Surrogate-model predictions

ML-predicted r2SCAN+rVV10 run on copper disulfide (110)/Ca3SnO(110) (remark: this method failed a lab check: work of separation) finished: ideal work of separation = 2.25 J/m^2
ML-predicted r2SCAN+rVV10 run on P-3m1 ZrS2(0001) on P-3m1 PtS2(0001) finished: ideal work of separation = 0.35 J/m^2
ML-predicted r2SCAN+rVV10 run on hexagonal niobium nitride (10-10)/BaMoO3(100) finished: ideal work of separation = 2.34 J/m^2
ML-predicted r2SCAN+rVV10 run on Mo3Ga(100)/copper(110) finished: ideal work of separation = 4.08 J/m^2
ML-predicted r2SCAN+rVV10 run on Ti2InN(0001)/hafnium diboride (0001) finished: ideal work of separation = 7.85 J/m^2
ML-predicted r2SCAN+rVV10 run on iron(100)/indium(110) finished: ideal work of separation = 2.73 J/m^2
ML-predicted r2SCAN+rVV10 run on magnesium diboride (10-11)/indium antimonide (110) (remark: this method failed a lab check: work of separation) finished: ideal work of separation = 0.97 J/m^2
ML-predicted r2SCAN+rVV10 run on pentamolybdenum trisilicide (110)/niobium disilicide (10-10) finished: ideal work of separation = 3.88 J/m^2
ML-predicted r2SCAN+rVV10 run on palladium silicide (0001)/dysprosium dihydride (111) finished: ideal work of separation = 2.77 J/m^2
ML-predicted r2SCAN+rVV10 run on palladium(111)/copper(II) sulfide (0001) finished: ideal work of separation = 1.99 J/m^2
ML-predicted r2SCAN+rVV10 run on tungsten disilicide (110)/dysprosium oxytelluride (101) (remark: this method failed a lab check: work of separation) finished: ideal work of separation = 1.3 J/m^2
ML-predicted r2SCAN+rVV10 run on C2/m GaTe(20-1) on F-43m CdSe(100) finished: ideal work of separation = 0.23 J/m^2
ML-predicted r2SCAN+rVV10 run on Ti2AlN(0001)/YNiSb(110) (remark: this method failed a lab check: work of separation) finished: ideal work of separation = 3.25 J/m^2
ML-predicted r2SCAN+rVV10 run on LaCd(100)/body-centered cubic tungsten(110) finished: ideal work of separation = 2.89 J/m^2
ML-predicted r2SCAN+rVV10 run on P4/nmm BaHCl(001) on Fm-3m K2PtCl6(100) finished: ideal work of separation = 0.18 J/m^2
ML-predicted r2SCAN+rVV10 run on F-43m NiMnSb(100) on Pm-3m Ni3Ge(111) finished: ideal work of separation = 3.03 J/m^2